Estimated by a model fitted to DFT

| Crystal | Space group | Case | Functional | Remark | Result |
|---|---|---|---|---|---|
| rutile SnO2 | P4_2/mnm | (Cl_O + V_Sn) complex | estimated HSE06 | - | binding energy (positive if they attract) (Fermi level at the conduction band's bottom) 3.44 eV |
| InGaZnO4 | P2/m | Be on Ga's site next to Re on Zn's site, an ordered alloy | estimated HSE06 | shallow levels aren't counted | transition level above valence band (+3/+2) 1.32 eV |
| bixbyite In2O3 | Ia-3 | (S_O + W_In) complex | ML-HSE06 | - | binding energy (positive if they attract) (S_O(+2) + W_In(+3) → S_O–W_In(+5)) -1.6 eV |
| alpha-SnO | P4/nmm | Hf on Sn's site next to K on Sn's site | surrogate HSE06 | - | binding energy (positive if they attract) (Hf_Sn(0) + K_Sn(-1) → Hf_Sn–K_Sn(-1)) 0.01 eV |
| ordered Hf0.5Zr0.5O2 | Pc | (Be_Zr + Y_Zr) complex, ordered alloy structure | ML-estimated HSE06 | shallow levels aren't counted | transition level above valence band (-1/-3) 1.8 eV |
| 4H-SiC | - | (Y_C + Zn_C) complex | ML-estimated HSE06 | - | binding energy (positive if they attract) (Y_C(0) + Zn_C(-1) → Y_C–Zn_C(-1)) 1.48 eV |
| wurtzite AlN | P6_3mc | (S_N + Na_i) complex | estimated HSE06 | shallow levels aren't counted | transition level above valence band (+1/0) 4.81 eV |
| diamond cubic Si | Fd-3m | (Mg_Si + N_i) complex | ML-HSE06 | shallow levels aren't counted | transition level above valence band (0/-1) 0.57 eV |